# Values estimated by a neural network

Calculations on CaY2O4 (space group #4) with ML-r2SCAN+rVV10 yield a static relative permittivity of 16.7.